Estimated by a model fitted to DFT

Compound	Space group	Case	Functional	Result
4H-SiC	-	Al_C-Sc_Si complex	surrogate HSE06	fixed-charge binding energy for Al_C(+1) + Sc_Si(0) → Al_C–Sc_Si(+1) 1.53 eV
HfO2	Pca21	B_Hf-V_Hf pair	ML-estimated HSE06	binding energy (positive if they attract) (between neutral defects) 1.37 eV